ML estimates for real and hypothetical materials:

With ML-r²SCAN+rVV10, we obtain for tetragonal ZnGa2GeAs4 (space group I-42m, #121) a rigidity modulus of 46.3 GPa.

With ML-r²SCAN, we obtain for monoclinic cerium niobium selenide CeNbSe (space group C2/m, #12) a bulk elastic modulus of 79 GPa.

Calculations on glassy Si0.83Y0.17OxNy (N/(N+O) = 0.08) with ML-r²SCAN (remark: a learned potential made the glass) yield a predicted Eg including tail states of 4.12 eV.

With ML-r²SCAN, we obtain for the monoclinic Sc-Zr-Ta compound ScZrTa2(101) surface (space group P21/m, #11) an E_surf of 1.85 J/m2.

With ML-r²SCAN, we obtain for monoclinic tin aluminum oxide SnAl2O4 (space group Cm, #8) a static relative permittivity of 14.8.

With ML-r²SCAN, we obtain for the rhombohedral Cr-Au-Bi compound CrAu7Bi(11-20) surface (space group R3m, #160) an E_surf of 0.85 J/m2.

With ML-r²SCAN with HSE06 band edges, we obtain for TiIr3 in contact with β-Ga2O3 (001) (remark: this method failed a lab check) an electron barrier height of 0.36 eV.

Calculations on triclinic C16H11NO (space group P-1, #2) with ML-r²SCAN+rVV10 (remark: without LO-TO splitting) yield a maximum zone-center phonon frequency (no LO-TO splitting) of 3233 1/cm.

With ML-r²SCAN, we obtain for glassy Hf0.9Si0.06Y0.04O1.98 (remark: a learned potential made the glass) a low-frequency dielectric constant of 18.1.

With ML-r²SCAN, we obtain for rhombohedral silver tin telluride Ag3SnTe3 (space group R-3, #148) a predicted E_gap of 0.00 eV.

With ML-HSE, we obtain for the F(O) defect in rhombohedral magnesium vanadium oxide Mg3V2O8 (space group R-3m, #166) (remark: further charges may be stable) a (+/0) level relative to the valence band maximum of 2.66 eV.

With ML-r²SCAN, we obtain for the monoclinic titanium tungsten fluoride Ti4WF4(110) surface (space group Cm, #8) an E_surf of 0.70 J/m2.

Calculations on the cadmium–amorphous alumina interface, with 7 interfacial O atoms per nm² with ML-r²SCAN (remark: a learned potential made the glass; this method failed a lab check) yield an effective work function (EWF) of 5.14 eV.

Calculations on the junction between indium arsenide and In0.3125Al0.5625Ga0.125Sb, coherently strained to (001)-oriented In0.0625Al0.9375Sb with ML-HSE06 + SOC (remark: this method failed a lab check) yield a ΔEv (first layer relative to the second layer) of -0.34 eV.

With ML-r²SCAN, we obtain for monoclinic Rb4YBi(IO3)10 (space group C2, #5) a rigidity modulus of 17.8 GPa.

With ML-r²SCAN with HSE06's shift, we obtain for amorphous Hf52La25Nb16Si7 oxide (remark: a learned potential made the glass; this method failed a lab check) a predicted Tauc gap of 4.63 eV.